Learned estimates of DFT results for known or invented materials (not first-principles results)

## wolfram, Te as a dilute alloying solute
ML-r²SCAN results
heat of solution with respect to the pure elemental solute: 3.3 eV

## BiPb on amorphous SiO2
ML-r²SCAN results
remark: a learned potential made the glass
ideal work of separation with unrelaxed surfaces: 0.0 J m-2

## Fm-3m CaF2(110) on I-42d CdSnP2(110)
ML-r2SCAN+rVV10 results
remark: this method failed a lab check
work of separation W_sep: 0.6 J m-2

## Sc/GaAs(110) contact
ML-r²SCAN results
γ_int: -3.1 J m-2

## Sr2CuFeO3S (P4/nmm), Cu and Fe on each other's sites, charge: 0
ML-r²SCAN results
formation energy of a pair of neighbouring anti-site defects: 2.3 eV

## amorphous SiO2/HfO2 with an oxide layer of 50% Al and 50% Lu
ML-r²SCAN results
remark: a learned potential made the glass; this method failed a lab check; the HfO2 is largely crystalline
ΔVT: -0.09 V

## a-S79Si13Ge8
an ML model of a learned potential results
ρ: 1.9 g cm⁻³

## Cr/6H-SiC(0001) contact
ML-r2SCAN with HSE06 band edges results
remark: this method failed a lab check
barrier height ΦBn: 1.1 eV

## LaAl0.5Lu0.5O3/KNbO3 on KTa0.75Nb0.25O3(001)
an ML model of a dielectric-dependent hybrid with spin–orbit coupling results
remark: this method failed a lab check
Ev(first layer) - Ev(second layer): 0.1 eV

## Ba2O3Zn (Cc, No. 9), oxygen antisite on the barium site, in the growth that favours it most
ML-r2SCAN+rVV10 with HSE06 band edges results
remark: further charges may be stable
formation energy with the Fermi level at midgap: 1.8 eV

## Al2In3La3O14Sn (P321, No. 150)
ML-r²SCAN results
E_f: -2.8 eV per atom

## SiO2/HfO2 (amorphous, oxide dipole layer with Sm/Nb = 75/25)
ML-r²SCAN results
remark: a learned potential made the glass; this method failed a lab check; the HfO2 is largely crystalline
ΔVT: -0.36 V

## In(101) contact to MoS2 monolayer
ML-r2SCAN+rVV10 with HSE06 band edges results
remark: this method failed a lab check
barrier height ΦBn: 0.2 eV

## PbBrF(001) with a Cs2P3(111) overlayer
ML-r2SCAN+rVV10 results
remark: this method failed a lab check
work of separation W_sep: 0.2 J m-2

## Ra2Zr3S8 (C2/m)
ML-r²SCAN results
B0: 51 GPa

## a-PO2.32N0.12
ML-r2SCAN+rVV10 results
remark: a learned potential made the glass
ΔE_form: -2.2 eV per atom

## BiAuO2 (P21/c)
ML-HSE results
electronic contribution to the dielectric constant: 6.2

## I in Co at 900 K
ML-r²SCAN results
grain-boundary segregation free energy ΔG_seg: -1.2 eV

## AlNb2W (Immm, No. 71)
ML-GGA-PBEsol results
B0: 193 GPa

## O7Pt2Sr3 (Cc, No. 9)
ML-r²SCAN results
B0: 122 GPa

## Rh(001) bonded to MoB(110)
ML-r2SCAN+rVV10 results
remark: this method failed a lab check
work of separation W_sep: 4.8 J m-2

## Hf6ZnSi3CN14 (P1)
ML-r²SCAN results
B0: 192 GPa

## Fe(110) contact to phosphorene monolayer
ML-r2SCAN+rVV10 with HSE06 band edges results
remark: this method failed a lab check
barrier height ΦBn: 0.6 eV

## H4Hf3O4 (C2/m, No. 12), (H_Hf + Hf_H) defect complex, charge: 0
ML-r²SCAN results
formation energy of a pair of neighbouring anti-site defects: 6.2 eV

## a-Al2O3-Li2O-Lu2O3 (molar ratio 61:21:18)
ML-r2SCAN with HSE06's shift results
remark: a learned potential made the glass; this method failed a lab check
predicted optical band gap Eg from the Tauc plot: 5.6 eV

## In2IrY8 (C2/m, No. 12)
ML-r²SCAN results
ωp: 1.8 eV

## BaS(100) with a CdZnTe2(100) [zincblende (110)] overlayer
ML-r2SCAN+rVV10 results
remark: this method failed a lab check
work of separation W_sep: 0.4 J m-2

## Sr2CuGeO3S (P-1), neutral Sr vacancy, Sr-rich
ML-r²SCAN results
formation energy E_f: 5.5 eV

## Ag2Ga2Sr (0 1 1) surface (Pnma, No. 62)
ML-r²SCAN results
work function φ: 2.9 eV

## H2Ni10O11 (P-3m1, No. 164), Ni_i migration, ion charge: 1, path: the easiest
ML-r2SCAN on a learned potential's paths results
migration barrier: 1.2 eV

## GaGeSr4Zn2 (R-3m, No. 166)
ML-r²SCAN results
rigidity modulus: 22 GPa

## ErAgTe2 (P-421m), neutral Te vacancy, Te-rich
ML-r2SCAN+rVV10 results
formation energy E_f: 2.9 eV